A fitted model's guesses for possibly hypothetical materials.

Calculations on crystalline Hf3MoC4 on amorphous HfSiO4 with 4.5 O/nm² between them with ML-r2SCAN (remark: a learned potential made the glass) yield a W_sep (unrelaxed) of 2.27 J m⁻².
Calculations on a largely disordered Zr₃Ti electrode on ZrO₂ with ML-r2SCAN (remark: a learned potential made the glass) yield a W_sep (unrelaxed) of 4.60 J m⁻².
Calculations on a Zr₃Ti electrode on HfO₂, with 4.5 O/nm² at the interface with ML-r2SCAN (remark: a learned potential made the glass) yield a W_sep (unrelaxed) of 3.63 J m⁻².
With ML-r2SCAN, we obtain for Mo3Sr on amorphous ZrO2 with 4.5 O/nm² between them (remark: a learned potential made the glass) a W_sep (unrelaxed) of 3.00 J m⁻².